Machine-learning estimates, not calculations

Nd2O2S (0001) [P-3m1] on top of Ge4As2Te7 (0001) [R-3m] by surrogate r2SCAN+rVV10 => interface separation energy 0.54 J m⁻²
WSi2 (001) [I4/mmm] on top of Bi2Te2Se (0001) [R-3m] by surrogate r2SCAN+rVV10 (remark: this method failed a lab check: work of separation) => interface separation energy 0.52 J m⁻²
PtIn2 (111) [Fm-3m] on top of LiZn (111) [Fd-3m] by surrogate r2SCAN+rVV10 => interface separation energy 2.02 J m⁻²
Sc(0001) on AlN(11−20) (wurtzite structure) by surrogate r2SCAN+rVV10 (remark: this method failed its lab check) => work of interfacial separation per unit area 2.8 J m⁻²
Im-3m Li(111) on Fm-3m YH2(111) by surrogate r2SCAN+rVV10 => interface separation energy 0.89 J m⁻²
MoP (0001) [P-6m2] on top of PdGa (110) [P213] by surrogate r2SCAN+rVV10 => interface separation energy 4.01 J m⁻²
LaCuOSe (102) [P4/nmm] on top of TiPtGe (110) [F-43m] by surrogate r2SCAN+rVV10 => interface separation energy 1.78 J m⁻²
Fd-3m YIr2(111) on I4/mmm MoSi2(110) by surrogate r2SCAN+rVV10 => interface separation energy 3.73 J m⁻²
LaCu2 (0001) [P6/mmm] on top of FeNi3 (111) [Pm-3m] by surrogate r2SCAN+rVV10 => interface separation energy 3.45 J m⁻²
Fm-3m TiN(100) on P63/mmc K3As(0001) by surrogate r2SCAN+rVV10 (remark: this method failed a lab check: work of separation) => interface separation energy 0.36 J m⁻²
Cu (001)–CrB-type NbB (111) interface by surrogate r2SCAN+rVV10 (remark: this method has passed no lab check, and failed one on pairs that react) => work of interfacial separation per unit area 3.4 J m⁻²
Fm-3m ThN(100) on Im-3m Fe(110) by surrogate r2SCAN+rVV10 => interface separation energy 2.67 J m⁻²
AlSb (110) [F-43m] on top of ScNiBi (110) [F-43m] by surrogate r2SCAN+rVV10 => interface separation energy 1.93 J m⁻²
P-3m1 Ag2F(10-10) on Pnma LaLuO3(100) by surrogate r2SCAN+rVV10 (remark: this method failed a lab check: work of separation) => interface separation energy 1.45 J m⁻²
Ag (001)–TaN (10−11) (ε-TaN type) interface by surrogate r2SCAN+rVV10 (remark: this method has passed no lab check, and failed one on pairs that react) => work of interfacial separation per unit area 2.02 J m⁻²
Al (110) [Fm-3m] on top of MgSb2O6 (101) [P42/mnm] by surrogate r2SCAN+rVV10 (remark: this method failed a lab check: work of separation) => interface separation energy 2.87 J m⁻²
Fm-3m Pd(110) on Fm-3m CaF2(110) by surrogate r2SCAN+rVV10 (remark: this method failed a lab check: work of separation) => interface separation energy 0.9 J m⁻²
LuS (100) [Fm-3m] on top of Zr2Se (100) [Pnnm] by surrogate r2SCAN+rVV10 => interface separation energy 1.44 J m⁻²
CrB (111) [Cmcm] on top of MgSiN2 (100) [Pna21] by surrogate r2SCAN+rVV10 (remark: this method failed a lab check: work of separation) => interface separation energy 2.49 J m⁻²
Ta2C (01-11) [P-3m1] on top of RbHoSe2 (11-20) [R-3m] by surrogate r2SCAN+rVV10 (remark: this method failed a lab check: work of separation) => interface separation energy 1.39 J m⁻²
CoAl (100) [Pm-3m] on top of ZnTe (100) [F-43m] by surrogate r2SCAN+rVV10 (remark: this method failed a lab check: work of separation) => interface separation energy 2.65 J m⁻²
NbAs (001) [I41md] on top of AlInN2 (110) [Pmc21] [wurtzite (10-10)] by surrogate r2SCAN+rVV10 (remark: this method failed a lab check: work of separation) => interface separation energy 2.96 J m⁻²
Au (001)–shcherbinaite-type V2O5 (001) interface by surrogate r2SCAN+rVV10 (remark: this method failed a lab check: a work of adhesion's change between two substrates) => work of interfacial separation per unit area 0.59 J m⁻²
CuInSe2 (101) [I-42d] on top of K3AuO (110) [Pm-3m] by surrogate r2SCAN+rVV10 => interface separation energy 0.45 J m⁻²
Ti2GaN (0001) [P63/mmc] on top of ZnS (111)B [F-43m] by surrogate r2SCAN+rVV10 (remark: this method failed a lab check: work of separation) => interface separation energy 3.22 J m⁻²
AlInN2 (010) [Pmc21] [wurtzite (10-10)] on top of BiVO4 (010) [C2/c] by surrogate r2SCAN+rVV10 => interface separation energy 1.44 J m⁻²
Na (110) [Im-3m] on top of Co2AlSi2 (11-20) [P-3m1] by surrogate r2SCAN+rVV10 => interface separation energy 1.36 J m⁻²
MgPd (110) [Pm-3m] on top of AgGaTe2 (101) [I-42d] by surrogate r2SCAN+rVV10 (remark: this method failed a lab check: work of separation) => interface separation energy 1.31 J m⁻²
ScPt (110) [Pm-3m] on top of GaAs (110) [F-43m] by surrogate r2SCAN+rVV10 (remark: this method failed a lab check: work of separation) => interface separation energy 1.88 J m⁻²
Nb3Sn (110) [Pm-3n] on top of Ti5Si3 (10-10) [P63/mcm] by surrogate r2SCAN+rVV10 => interface separation energy 4.57 J m⁻²
NbPd3 (112) [I4/mmm] on top of NbSb2 (10-1) [C2/m] by surrogate r2SCAN+rVV10 => interface separation energy 2.17 J m⁻²
MgGeN2 (100) [Pna21] on top of AlGaN2 (010) [Pmc21] [wurtzite (10-10)] by surrogate r2SCAN+rVV10 => interface separation energy 4.18 J m⁻²